Predictions of a model fitted to DFT for materials that may not exist (not simulated directly).

ML-r²SCAN+rVV10 run on Sr2CaTe3 [#36] finished: average electron effective mass = 0.49 m₀
ML-r²SCAN run on Ca9Mg5Bi2O18 [Pbam] finished: average electron effective mass = 0.99 m₀
ML-r²SCAN+rVV10 run on Na8BiP3Se9O3 [#64] finished: average electron effective mass = 1.29 m₀
ML-r²SCAN run on CsCaH3 (cesium calcium hydride) [#166] finished: average electron effective mass = 0.58 m₀
ML-r²SCAN+U run on KFe2PdBr8 [#8] finished: average electron effective mass = 3.8 m₀
ML-r²SCAN run on Ba3SnMo4O16 [#5] finished: average electron effective mass = 4.9 m₀
ML-r²SCAN run on Li6Te2S [#139] finished: average electron effective mass = 0.43 m₀
ML-r²SCAN run on K2ScClO6 [#225] finished: average electron effective mass = 0.60 m₀
ML-r²SCAN+rVV10 run on Zr2O2SeS [#4] finished: average electron effective mass = 1.26 m₀
ML-r²SCAN run on Al7Te10 [#155] finished: average electron effective mass = 1.35 m₀
ML-r²SCAN+rVV10 run on CsLiPuSe3 [#63] finished: average electron effective mass = 7.8 m₀
ML-r²SCAN+U run on KMnCl4·H2O [#15] finished: average electron effective mass = 5.0 m₀
ML-r²SCAN+rVV10 run on CsNaAgAs [#14] finished: average electron effective mass = 0.34 m₀
ML-r²SCAN run on Y2MnGaSb3S10 [#18] finished: average electron effective mass = 0.72 m₀
ML-r²SCAN+rVV10 run on TlCaLaCl6 [#163] finished: average electron effective mass = 12.6 m₀
ML-r²SCAN+rVV10 run on CaGa2Cl8 [#142] finished: average electron effective mass = 0.59 m₀